# Estimates from a network trained on simulations for materials that may not exist (not calculations)

ML-r²SCAN predicts that the interface between platinum silicide and diamond(111) has an interfacial energy σ of 3.2 J/m^2. ML-r²SCAN predicts that Mg as a dilute alloying solute in body-centered cubic Ge (Im-3m) has a solution energy E_sol (elemental solute reference) of 0.2 eV. ML-r²SCAN gives the Zn5Ag5Mg2 (2 0 -1) surface (C2/m) a work function Φ of 4.2 eV. an ML model of the study of adsorption in HSE06 (starting from r2SCAN's structures) predicts that the Pd2TlS3 (10-10) surface (P-3m1) has a F adsorption energy (HSE06) of 0.5 eV. ML-r2SCAN with HSE06 band edges gives the interface between La5Si3 and 6H-SiC(000-1) (remark: this method failed a lab check) an n-type SBH of 1.8 eV. ML-r²SCAN predicts that the Au3Fe6ZnZrCa2 (0 0 1) surface (P4mm) has a work function Φ of 2.8 eV. ML-r2SCAN+rVV10 gives ordered BaTe0.2S0.8 (P-1) (T = 300 K) a lattice thermal conductivity without isotope scattering of 3.1 W/m·K. ML-r2SCAN+rVV10 predicts that amorphous Ta0.52Si0.2Al0.2Ga0.08O2.12 (remark: a learned potential made the glass) has an energy of formation ΔEf of -3.0 eV/atom. ML-r²SCAN predicts that crystalline Mo3ZrN4 on amorphous ZrO2 (remark: a learned potential made the glass; this method failed a lab check) has an effective work function of 3.7 eV. ML-r²SCAN gives Ti8Hf2CaB12O4 (P3m1) a formation energy per atom of -1.6 eV/atom. ML-r2SCAN+rVV10 with HSE06 band edges predicts that a zinc(0001) coating on corundum-type indium oxide (0001) has an n-type SBH of -0.4 eV. ML-r²SCAN gives the Au8Li3 (1 2 -1) surface (P-1) a work function Φ of 4.4 eV.